ML-DFT (r2SCAN) gives Mg3Sc2Zn4Co10Ni6 (#12) an elastic constant (C13) of 81 GPa.

ML-r2SCAN+rVV10 predicts that Ta2NiSe2S4 (#12) has an elastic constant (C13) of 20 GPa.

ML-DFT (r2SCAN) gives β-Ag2Se an elastic constant (C13) of 55 GPa.

ML-DFT (r2SCAN) predicts that YLa2MgCo (#123) has an elastic constant (C13) of 30 GPa.